Neural-network predictions for real and hypothetical materials (not calculations).

Task: estimate the ML-r²SCAN and r²SCAN+rVV10 result for Fr2NbSCl5 (space group I4mm).
Answer: total (electronic + ionic) dielectric constant 6.13

Task: estimate the ML-r2SCAN result for GdLu2H3O3 (space group Imm2).
Answer: total (electronic + ionic) dielectric constant 14.0

Task: estimate the ML-r2SCAN result for ThSrLi2Se4 (space group P2/m, #10).
Answer: total (electronic + ionic) dielectric constant 19.5

Q: What does ML-r2SCAN give for SnAgTm3S7 (space group P6_3, #173)?
A: The total (electronic + ionic) dielectric constant is 15.6.

Q: What does ML-r²SCAN, with HSE06's ε∞ give for FeCa2O3Cl (space group P4/nmm, #129)?
A: The total (electronic + ionic) dielectric constant is 18.3.

Task: estimate the ML-r2SCAN result for Cr2B9P13 (space group P3m1).
Answer: total (electronic + ionic) dielectric constant 14.1

Q: What does ML-r²SCAN+U and PBEsol+U give for Ru2PdBa3O9 (space group P6_3/mmc, #194)?
A: The total (electronic + ionic) dielectric constant is 28.1.

Task: estimate the ML-HSE06 result for IrCa2TlO6 (space group C2/m, #12).
Answer: total (electronic + ionic) dielectric constant 19.9

Task: estimate the ML-r²SCAN+rVV10 and HSE06 result for titanium oxydibromide (space group Immm, #71).
Answer: total (electronic + ionic) dielectric constant 29.6

Q: What does ML-HSE06 give for Ho2CdO4 (space group Fd-3m, #227)?
A: The total (electronic + ionic) dielectric constant is 13.4.

Task: estimate the ML-r²SCAN and r²SCAN+rVV10 result for GaBi3Se6 (space group R3m, #160).
Answer: total (electronic + ionic) dielectric constant 47.9

Q: What does ML-r²SCAN and r²SCAN+rVV10 give for Pb7Lu2O17 (space group P6_3mc, #186)?
A: The total (electronic + ionic) dielectric constant is 17.3.

Task: estimate the ML-r2SCAN result for Ca3Ba2O5 (space group P2_1/m, #11).
Answer: total (electronic + ionic) dielectric constant 22.8

Task: estimate the ML-r²SCAN and HSE06 result for CuMgTe2O8 (space group P2_1/c, #14).
Answer: total (electronic + ionic) dielectric constant 9.8

Q: What does ML-r²SCANh give for AgBa3Si2O8 (space group C2/m, #12)?
A: The total (electronic + ionic) dielectric constant is 13.8.

Q: What does ML-r²SCAN+U and HSE06 give for Pd4SrO8 (space group P-1, #2)?
A: The total (electronic + ionic) dielectric constant is 11.0.

Task: estimate the ML-r2SCAN result for CaC2O2N2 (space group P3m1).
Answer: total (electronic + ionic) dielectric constant 9.3

Task: estimate the ML-r²SCAN+U and HSE06 result for ZnCuF4 (space group Ama2, #40).
Answer: total (electronic + ionic) dielectric constant 6.6

Q: What does ML-r²SCAN and HSE06 give for InSc3O6 (space group Cmc2_1, #36)?
A: The total (electronic + ionic) dielectric constant is 21.5.

Q: What does ML-r2SCAN give for rubidium hexafluorozirconate (space group P-3m1, #164)?
A: The total (electronic + ionic) dielectric constant is 7.8.

Task: estimate the ML-r²SCAN+U and HSE06 result for Fe4Se3S3O18 (space group P6_3/m, #176).
Answer: total (electronic + ionic) dielectric constant 8.7

Q: What does ML-HSEsol give for Zn2CdMgS4 (space group Pmm2, #25)?
A: The total (electronic + ionic) dielectric constant is 7.8.

Q: What does ML-r²SCAN and r²SCAN+rVV10 give for Sc4Ge2Te8As5P3 (space group P-43m, #215)?
A: The total (electronic + ionic) dielectric constant is 26.3.

Q: What does ML-r2SCAN give for Np2LiRbS4 (space group Pc, #7)?
A: The total (electronic + ionic) dielectric constant is 14.8.